{"compound": "amorphous As66Al20Ti14 oxynitride with 6% N", "method": "ML-r2SCAN", "remark": "a learned potential made the glass", "estimated band gap including tail states [eV]": 2.74}
{"compound": "amorphous Ge29Sb33Se38", "method": "ML-HSE06", "remark": "a learned potential made the glass", "estimated bandgap without tail states [eV]": 1.43}
{"compound": "amorphous Si0.54La0.3Ta0.16OxNy (N/(N+O) = 0.25)", "method": "ML-HSE06", "remark": "a learned potential made the glass", "estimated band gap including tail states [eV]": 4.08}
{"compound": "amorphous S89Ta11 oxynitride with 11% N", "method": "ML-r2SCAN", "remark": "a learned potential made the glass", "estimated band gap including tail states [eV]": 2.96}
{"compound": "amorphous As21Ga21Te58", "method": "ML-r²SCAN+D3", "remark": "a learned potential made the glass", "estimated bandgap without tail states [eV]": 1.09}
{"compound": "amorphous Ti53As31Sr16 oxide", "method": "ML-HSE06", "remark": "a learned potential made the glass", "estimated band gap including tail states [eV]": 4.26}
{"compound": "amorphous Y44Si37Ta11Ti8 oxynitride with 16% N", "method": "ML-HSE06", "remark": "a learned potential made the glass", "estimated band gap including tail states [eV]": 3.95}
{"compound": "amorphous As17S9Se74", "method": "ML-r²SCAN+D3", "remark": "a learned potential made the glass", "estimated bandgap without tail states [eV]": 1.65}
{"compound": "amorphous Si0.73Sr0.27OxNy (N/(N+O) = 0.35)", "method": "ML-HSE06", "remark": "a learned potential made the glass", "estimated band gap including tail states [eV]": 4.25}
{"compound": "amorphous S59Si41", "method": "ML-r²SCAN+D3", "remark": "a learned potential made the glass", "estimated bandgap without tail states [eV]": 2.72}
{"compound": "amorphous Si0.4Y0.25Mg0.2Ti0.15OxNy (N/(N+O) = 0.36)", "method": "ML-r2SCAN", "remark": "a learned potential made the glass", "estimated band gap including tail states [eV]": 2.41}
{"compound": "amorphous As34Sb4Se45Te17", "method": "ML-r²SCAN+D3", "remark": "a learned potential made the glass", "estimated bandgap without tail states [eV]": 1.40}
{"compound": "amorphous As14Ge22S64", "method": "ML-r²SCAN+D3", "remark": "a learned potential made the glass", "estimated bandgap without tail states [eV]": 2.35}
{"compound": "amorphous Si47Al38Sr15 oxide", "method": "ML-HSE06", "remark": "a learned potential made the glass", "estimated band gap including tail states [eV]": 5.52}
{"compound": "amorphous As15Ga15Ge4Se36Te30", "method": "ML-HSE06", "remark": "a learned potential made the glass", "estimated bandgap without tail states [eV]": 1.65}
{"compound": "amorphous Si83Y17 oxynitride with 32% N", "method": "ML-HSE06", "remark": "a learned potential made the glass", "estimated band gap including tail states [eV]": 4.59}